Estimated by a model fitted to DFT

When bcc Cr(100) grown on orthorhombic CoGe2(111) is calculated with ML-predicted r2SCAN+rVV10, the work of separation is 3.12 J/m².

We ran ML-predicted r2SCAN+rVV10 on Fm-3m Ir(111) on P4/mmm MnPt(110) and found that its work of separation is 4.62 J/m².

When CaCO3(10−14) with a Cu3Au(111) overlayer is calculated with ML-predicted r2SCAN+rVV10 (remark: this method failed a lab check: a work of adhesion's change between two substrates), the work of separation is 0.64 J/m².

We ran ML-predicted r2SCAN+rVV10 on P-3m1 CaCd2P2(10-11) on Pnma PbCl2(001) and found that its work of separation is 0.46 J/m².